These calculated values have been blurred a little, so none is exact

We ran approximate r2SCAN on diffusing Co interstitials [0] in BeO [P63mc] (wurtzite, unpaired electrons: 1) and found that its migration barrier (within the (0 0 1) plane) is 0.25 eV.

When Ti migration by the vacancy mechanism in ZnSe [F-43m] (zinc-blende, on Zn's site, paired with a vacancy of Zn, charge 0) is calculated with approximate r2SCAN, the kinetic barrier to long-range diffusion (in all three dimensions) is 1.18 eV.

We ran approximate HSE06 on N migration by the interstitial mechanism in GeO2 [P42/mnm] (rutile, charge +1) and found that its migration enthalpy (in all three dimensions) is 0.53 eV.

When the -1 state of diffusing F interstitials in wurtzite ZnO is calculated with approximate HSE06, the migration barrier (within the (0 0 1) plane) is 0.37 eV.

We ran approximate HSE06 on N_Se + V_Se complex, q = -1 in WSe2 (bulk 2H) and found that its rate-limiting migration barrier (within the (0 0 1) plane) is 2.72 eV.

We ran approximate r2SCAN on substitutional Ti on the Ni sublattice diffusing with a Ni vacancy in Ni [Fm-3m] (fcc) and found that its hopping barrier for long-range diffusion (in all three dimensions) is 1.18 eV.

When vacancy-assisted N on O sites (with V_O) in charge state -1 in Sc2O3 (bixbyite) is calculated with approximate r2SCAN, the long-range migration barrier (in all three dimensions) is 2.65 eV.

When migration of interstitial C in SnO2 [P42/mnm] (rutile, charge +4) is calculated with approximate r2SCAN, the long-range migration barrier (along [0 0 1]) is 1.07 eV.

We ran approximate r2SCAN on Mg_Ti–V_Ti pair in TiSi2 (C54) (remark: 2 of the search's elastic bands or relaxations gave no result, which could hide a lower path) and found that its migration enthalpy (in all three dimensions) is 3.98 eV.

When the Cl interstitial in the -1 charge state in GaP [F-43m] (zinc-blende) is calculated with approximate r2SCAN, the migration barrier (in all three dimensions) is 1.19 eV.

When Ta-site Ti with an adjacent Ta vacancy in TaN [P-6m2] (WC-type) is calculated with approximate r2SCAN, the migration barrier (within the (0 0 1) plane) is 3.91 eV.

We ran approximate r2SCAN on Pt(i) carrying total charge +1 in InP (zinc-blende, unpaired electrons: 1) and found that its migration barrier (in all three dimensions) is 1.17 eV.

When interstitially diffusing La with charge +3 in HfZrO4 (ordered ferroelectric) is calculated with approximate r2SCAN (remark: r2SCAN's barrier changed by -0.43 eV from the smaller supercell to the larger, so it may not be converged in the cell's size; In r2SCAN a form with the displaced host atom further from the guest, or the host further rearranged, lies up to 0.4 eV below the lowest compact form; The r2SCAN search in 96 sites also met a path whose top is at only about 2.9 eV; The lowest form's or the saddle's largest moves, in the smaller cell and then in HSE06, add up to over 0.8 Å, so HSE06's value is less sure), the diffusion barrier (along [0 0 1]) is 2.87 eV.

When diffusing Au interstitials carrying total charge -1 in zinc-blende ZnTe is calculated with approximate r2SCAN, the diffusion barrier (in all three dimensions) is 0.76 eV.

When P_i carrying total charge -1 in ZnS (zinc-blende) is calculated with approximate HSE06, the rate-limiting migration barrier (in all three dimensions) is 0.75 eV.

When mobile interstitial Li [+1] in tetragonal SrTiO3 is calculated with approximate HSE06, the migration enthalpy (in all three dimensions) is 0.72 eV.